Neural-network predictions for materials that may not exist (not calculations)

With ML-r²SCAN, we obtain for La6Pt5Au (space group C2/m) a plasma frequency of 4.22 eV. With ML-r²SCAN, we obtain for Ti4RhIn5 (space group P4/mmm) a plasma frequency of 2.97 eV. Calculations on CuW$_{2}$Te$_{4}$ (space group Pm) with ML-r²SCAN yield a plasma frequency of 1.94 eV. Calculations on Hf$_{3}$Ti$_{2}$Al$_{60}$Cr$_{6}$Cu$_{6}$ (space group I$\bar{4}$m2) with ML-r²SCAN yield a plasma frequency of 2.28 eV. Calculations on Y$_{7}$Hf$_{15}$Zn$_{5}$Pt$_{2}$ (space group I4$_{1}$/acd) with ML-r²SCAN yield a plasma frequency of 1.66 eV. Calculations on SrLa$_{31}$ (space group Pm$\bar{3}$m) with ML-r²SCAN yield a plasma frequency of 2.61 eV. With ML-r²SCAN, we obtain for WRh$_{6}$Pd (space group C2/m) a plasma frequency of 4.64 eV. With ML-r²SCAN, we obtain for CaRhZn (space group P4/nmm) a plasma frequency of 3.70 eV. Calculations on Sc$_{4}$V$_{2}$Zn$_{3}$C$_{3}$ (space group C2/c) with ML-r²SCAN yield a plasma frequency of 1.94 eV. Calculations on Ag$_{9}$ZnIn$_{2}$ (space group P4/mmm) with ML-r²SCAN yield a plasma frequency of 7.80 eV. Calculations on Ru$_{2}$ZrIn (space group P4/mmm) with ML-r²SCAN yield a plasma frequency of 4.56 eV. With ML-r²SCAN, we obtain for Ca$_{2}$RuZnC (space group P4/mmm) a plasma frequency of 4.63 eV. Calculations on Zr$_{3}$Si$_{4}$ (space group Immm) with ML-r2SCAN, from the Fermi surface yield an average plasma frequency ω$_{p}$ of 3.36 eV. Calculations on Rh$_{8}$Ga (space group I4/mmm) with ML-r²SCAN yield a plasma frequency of 4.61 eV. Calculations on ordered Ba$_{0.1875}$Sr$_{0.0625}$Ca$_{0.75}$ (space group P4/mmm) with ML-r²SCAN yield a plasma frequency of 2.15 eV. Calculations on CuTe (space group C2/m) with ML-r2SCAN+rVV10 yield a plasma frequency of 4.47 eV.